Estimates, from a fitted model

# ML-estimated bulk modulus B [GPa]
Si3Ga is 80
YbMn2O4 is 140
Hf3TiN4 is 260
La0.92Ce0.08S is 90
Cd2CsO2 is 52
SiS0.85Mo0.15O4 is 25
CaNa2SnS4 is 31
ScTl3 is 55